Estimated by a model fitted to DFT

According to ML-estimated r2SCAN+rVV10, ZnF2(100) covered by ZrS(001) (remark: this method failed a lab check: work of separation) has a work of separation of 0.89 J/m^2. According to ML-estimated r2SCAN+rVV10, Pr(0001) covered by Ti2GaC(0001) has a work of separation of 2.92 J/m^2. At the ML-estimated r2SCAN+rVV10 level, SrF2(110) covered by ScPt3(111) (remark: this method failed a lab check: work of separation) shows a work of separation of 0.9 J/m^2. According to ML-estimated r2SCAN+rVV10, P21/c Ag2SiS3(001) on I4/mmm Na4OI2(001) has a work of separation of 0.41 J/m^2. At the ML-estimated r2SCAN+rVV10 level, R-3m Pt2Te3(0001) on Pnma Sr3SiO(100) (remark: this method failed a lab check: work of separation) shows a work of separation of 0.91 J/m^2. According to ML-estimated r2SCAN+rVV10, CaTe(100) covered by Nb(100) (remark: this method failed a lab check: work of separation) has a work of separation of 1.45 J/m^2. At the ML-estimated r2SCAN+rVV10 level, Fm-3m LaH2(110) on I41/a SrWO4(001) (remark: this method failed a lab check: work of separation) shows a work of separation of 0.96 J/m^2. At the ML-estimated r2SCAN+rVV10 level, Cu2HgSiSe4(010) covered by Bi4O7(010) shows a work of separation of 0.39 J/m^2.